Surrogate-model predictions

Ag2GeS3(100) covered by PtIn2(110) by surrogate r²SCAN+rVV10 (remark: this method failed a lab check: work of separation) -> separation work 0.79 J m-2
P6/mmm MgB2(10-11) on Pnma InSbS3(001) by surrogate r²SCAN+rVV10 (remark: this method failed a lab check: work of separation) -> separation work 1.16 J m-2
LaGa2(0001) covered by CoSi2(110) by surrogate r²SCAN+rVV10 -> separation work 3 J m-2
Pm-3m YAg(110) on P21/m HfSe3(10-1) by surrogate r²SCAN+rVV10 (remark: this method failed a lab check: work of separation) -> separation work 2.78 J m-2
Sc2C(0001) covered by NbAs(001) by surrogate r²SCAN+rVV10 -> separation work 3.1 J m-2
Ti8C5(01-12) covered by Rh(100) by surrogate r²SCAN+rVV10 -> separation work 4.75 J m-2
ScSe(100) covered by Mo2B(001) by surrogate r²SCAN+rVV10 -> separation work 2.2 J m-2
Mo5Ge3(110) covered by NbC(100) by surrogate r²SCAN+rVV10 -> separation work 2.63 J m-2
Zr3Te(100) covered by Ca(100) by surrogate r²SCAN+rVV10 -> separation work 1.7 J m-2
Pb(001) coating on rock salt-structured BaO(001) by surrogate r²SCAN+rVV10 (remark: this method failed a lab check: a work of adhesion's change between two substrates) -> ideal work of separation (W_sep) 0.55 J m-2
BaO2(001) covered by TbN(100) by surrogate r²SCAN+rVV10 -> separation work 1.22 J m-2
TlInSe2(211) covered by CeO2(111) by surrogate r²SCAN+rVV10 -> separation work 0.52 J m-2
Sb2S3(101) covered by PtGe(101) by surrogate r²SCAN+rVV10 (remark: this method failed a lab check: work of separation) -> separation work 0.98 J m-2
I41md NbAs(103) on P63/mmc Nb2GaC(0001) by surrogate r²SCAN+rVV10 -> separation work 3.83 J m-2
β-W(100) covered by FePt(001) by surrogate r²SCAN+rVV10 -> separation work 5.36 J m-2
Ti2InN(0001) covered by ScPt(111) by surrogate r²SCAN+rVV10 -> separation work 3.74 J m-2
TaS2(0001) covered by Co2MnGe(100) by surrogate r²SCAN+rVV10 -> separation work 2.24 J m-2
AlNbO4(20-1) covered by Sb2Te3(0001) by surrogate r²SCAN+rVV10 -> separation work 0.22 J m-2
β-W(110) covered by hexagonal C(0001) by surrogate r²SCAN+rVV10 -> separation work 1.1 J m-2
NaLuS2(10-14) covered by Ta(110) by surrogate r²SCAN+rVV10 (remark: this method failed a lab check: work of separation) -> separation work 1.41 J m-2
ZrNi3(0001) covered by Ti2AlN(0001) by surrogate r²SCAN+rVV10 -> separation work 4.68 J m-2
cubic ZrO2(110) covered by Ca2SiO4(010) by surrogate r²SCAN+rVV10 -> separation work 1.65 J m-2
AgAlTe2(101) covered by TiGe2(111) by surrogate r²SCAN+rVV10 (remark: this method failed a lab check: work of separation) -> separation work 0.76 J m-2
CoO(100) covered by BeF2(10-10) by surrogate r²SCAN+rVV10 -> separation work 1 J m-2
Cu6Sn5(001) covered by ZrW2(110) by surrogate r²SCAN+rVV10 -> separation work 3.83 J m-2
Li(111) covered by CoSi2(111) by surrogate r²SCAN+rVV10 -> separation work 2.4 J m-2
WN(10-12) covered by NbO(100) by surrogate r²SCAN+rVV10 -> separation work 4.67 J m-2
LaCuOS(102) covered by Ag2O(110) by surrogate r²SCAN+rVV10 -> separation work 1.5 J m-2
V(100) covered by Na(111) by surrogate r²SCAN+rVV10 -> separation work 1 J m-2
CoAl(110) coating on In2O3(110) (bixbyite type) by surrogate r²SCAN+rVV10 (remark: this method failed a lab check: a work of adhesion's change between two substrates) -> ideal work of separation (W_sep) 2.06 J m-2
Sr2Ru3O10(10-1) covered by NbIr3(110) by surrogate r²SCAN+rVV10 -> separation work 4.35 J m-2
Ca4Bi2O(001) covered by CdBr2(0001) [4H polytype] by surrogate r²SCAN+rVV10 -> separation work 0.29 J m-2